A fitted model's guesses for materials that may not exist (not first-principles results):

compound	method	remark	per-atom formation energy [eV/atom]
SiGeYOx glass (Si:Ge:Y = 81:11:8)	ML-r2SCAN+rVV10	a learned potential made the glass	-2.89
amorphous Si38Sr32La30 oxynitride with 34% N	ML-r2SCAN+rVV10	a learned potential made the glass	-2.66